Estimated by a model fitted to DFT

surrogate HSE06 predicts that the (Mg_Al–Co_i) defect complex in wurtzite aluminum nitride (space group P63mc) has a pairing energy for (Mg_Al-Co_i)⁺² formed from Mg_Al⁰ + Co_i⁺² (energy cost of separating the pair) of 1.47 eV.
estimated HSE06 gives a defect pair of a Si-on-O substitution and the vanadium interstitial in wurtzite zinc oxide (space group P63mc) a pairing energy for (Si_O-vanadium_i)⁺² formed from Si_O⁰ + vanadium_i⁺² (energy cost of separating the pair) of 0.87 eV.
ML-estimated HSE06 gives the (La_Si–Na_Si) defect complex in beta-silicon nitride a pairing energy for (La_Si-Na_Si)⁻¹ formed from La_Si⁰ + Na_Si⁻¹ (energy cost of separating the pair) of 1.6 eV.
estimated HSE06 gives the (Cd_Zr–Ge_Zr) defect complex in baddeleyite (zirconia) a pairing energy for (Cd_Zr-Ge_Zr)⁻² formed from Cd_Zr⁻² + Ge_Zr⁰ (energy cost of separating the pair) of 0.33 eV.
ML-predicted HSE06 gives the (Sr_Ge–F_i) defect complex in rutile germanium dioxide (remark: shallow levels aren't counted) a transition level ε(+2/+1) measured from the VBM of 0.02 eV.
estimated HSE06 gives the (Al_Sn–Si_O) defect complex in tetragonal rutile tin dioxide a pairing energy for Fermi energy at the valence band edge (energy cost of separating the pair) of 2.89 eV.
ML-HSE06 gives interstitial Si next to interstitial vanadium (V, which isn't a vacancy) in diamond cubic Si (space group Fd-3m) a pairing energy for Fermi energy at the valence band edge (energy cost of separating the pair) of 0.51 eV.
surrogate HSE06 predicts that the (Al_B–Zr_B) defect complex in hexagonal boron nitride (remark: shallow levels aren't counted) has a transition level ε(-1/-2) measured from the VBM of 5.45 eV.